Rough figures, taken from calculations and perturbed at random

At the approximate HSE06 level, substitutional W on the Hf sublattice next to interstitial H in monoclinic HfO2 shows a position of the +1/0 level above the VBM of 3.52 eV. According to approximate HSE06, a V_Al vacancy next to an extra, interstitial H atom in theta-Al2O3 has an energy of the 0/-1 transition above the valence band top of 1.12 eV.